Rough figures, taken from calculations and perturbed at random

Calculations on C migration by the vacancy mechanism in HfSiO4 [I41/amd] (zircon-type, on O's site, paired with a vacancy of O, charge -2) with approximate DFT-HSE06 (remark: At the highest saddle the closed shell isn't the lowest electronic state) yield a ΔE_m ([0 1 0] direction) of 4.29 eV.